Estimated by a model fitted to DFT

At the ML-predicted HSE06 level, Be on Ga's site next to In on Zn's site in InGaZnO4 (P2/m) (an ordered alloy) (remark: shallow levels aren't counted) shows a ε(+1/0) − E_V of 0.39 eV.

According to ML-r2SCAN, Ru migration by the interstitial mechanism in HfO2 (Pca21) (polar orthorhombic, charge +3) has a migration enthalpy of 3.19 eV.

According to estimated HSE06, the Ti_Mg-Zn_Mg pair in rock-salt MgO (remark: shallow levels aren't counted) has a ε(+1/0) − E_V of 4.97 eV.

At the ML-estimated HSE06 level, Zr substituting for Ga next to the Re-on-Ga substitution in wurtzite GaN (P63mc) shows a pair binding energy (Re_Ga(+1) + Zr_Ga(+1) → Re_Ga–Zr_Ga(+2)) of -0.21 eV.

According to ML-estimated HSE06, interstitial K and substitutional As on the Si site on neighbouring sites in α-quartz SiO2 has an association energy for As_Si(-1) + K_i(-1) → As_Si–K_i(-2) of 0.68 eV.

At the ML-HSE06 level, a nearest-neighbor pair of a Te_O substitution and a Si_Ga substitution in β-Ga2O3 (remark: shallow levels aren't counted) shows a transition level for +7/+5 relative to the VBM of 0.26 eV.

According to ML-estimated HSE06, a single As atom replacing Te as a nearest neighbour of Mg occupying one Cd site in zinc-blende CdTe has a binding energy (positive if they attract) (between neutral defects) of 0.2 eV.

According to ML-predicted HSE06, a Cl_i interstitial paired with interstitial F in c-Si has a charge-neutral pair binding energy of 1.94 eV.